Estimates from a network trained on simulations for materials that may not exist (not simulated directly).

Within ML-r²SCAN+rVV10, a (010)-oriented surface of Pt<sub>2</sub>CdSb [Pbcm] is found to have an electron work function of 4.55 eV.

Within ML-r²SCAN+rVV10, a (001)-oriented surface of SrY<sub>3</sub>Zn<sub>2</sub>Cu<sub>6</sub>Ag<sub>12</sub> [P4/mmm] is found to have an electron work function of 2.60 eV.

Within ML-r²SCAN, a (10-2)-oriented surface of NiPt<sub>3</sub>Bi<sub>4</sub> [P2<sub>1</sub>/m] is found to have an electron work function of 4.20 eV.

A (0001)-oriented surface of GdSc<sub>2</sub>N<sub>3</sub> [P-3m1] was studied in ML-r²SCAN, where its electron work function equals 2.46 eV.

Within ML-RPBE, a (103)-oriented surface of Co<sub>2</sub>O [I4/mcm] is found to have an electron work function of 4.38 eV.

Within ML-r²SCAN+rVV10, a (31-42)-oriented surface of PtAl [R-3] is found to have an electron work function of 4.78 eV.

Within ML-r²SCAN, a (001)-oriented surface of Sc<sub>5</sub>Ge [Cmcm] is found to have an electron work function of 3.49 eV.

Within ML-r²SCAN, a (010)-oriented surface of Sc<sub>3</sub>Be<sub>2</sub>Ge<sub>3</sub> [Cmcm] is found to have an electron work function of 3.45 eV.

Within ML-r²SCAN, a (302)-oriented surface of Zr<sub>3</sub>Cu<sub>4</sub>P<sub>3</sub> [Pnma] is found to have an electron work function of 4.06 eV.

Within ML-r²SCAN, the (001) surface of Ag8ZnSi2 [Immm] is found to have an electron work function of 4.36 eV.

Within ML-r²SCAN, a (01-12)-oriented surface of Zr<sub>3</sub>ScN<sub>4</sub> [P-3m1] is found to have an electron work function of 2.58 eV.

Within ML-r²SCAN, a (001)-oriented surface of Si<sub>3</sub>GaN [Cmcm] is found to have an electron work function of 4.56 eV.

A (112)-oriented surface of Sr<sub>5</sub>Pb<sub>4</sub> [Pnma] was studied in ML-GGA-PBEsol, where its electron work function equals 2.96 eV.

Within ML-r²SCAN, a (010)-oriented surface of Sr<sub>3</sub>CP [Cmcm] is found to have an electron work function of 2.86 eV.

Within ML-r²SCAN, a (001)-oriented surface of Hf<sub>4</sub>NbMoC<sub>2</sub>N<sub>2</sub> [Pmma] is found to have an electron work function of 2.44 eV.

Within ML-GGA-PBEsol, a (001)-oriented surface of BaGeCd [P4/nmm] is found to have an electron work function of 1.69 eV.

A (001)-oriented surface of YNi<sub>2</sub>P<sub>2</sub> [P4/nmm] was studied in ML-r²SCAN, where its electron work function equals 4.26 eV.

Within ML-r²SCAN+rVV10, a (11-22)-oriented surface of barium titanium sulfide (BaTiS<sub>3</sub>) [P6<sub>3</sub>/mmc] is found to have an electron work function of 5.12 eV.

The (11-20) surface of VTa2 [P-3m1] was studied in ML-r²SCAN, where its electron work function equals 4.76 eV.

Within ML-r²SCAN, a (11-20)-oriented surface of Ti<sub>4</sub>GeC<sub>2</sub>Sb [P-6m2] is found to have an electron work function of 3.56 eV.

Within ML-r²SCAN+rVV10, the (001) surface of As9P6Pd15Au10 [Pnma] is found to have an electron work function of 5.10 eV.

Within ML-GGA-PBEsol, the (001) surface of Ti6FeCo [I4/mmm] is found to have an electron work function of 3.63 eV.

A (112)-oriented surface of LaPt<sub>2</sub>VSi [P4/nmm] was studied in ML-r²SCAN, where its electron work function equals 3.70 eV.

Within ML-r²SCAN+rVV10, a (211)-oriented surface of Fe<sub>7</sub>Co [Im-3m] is found to have an electron work function of 4.19 eV.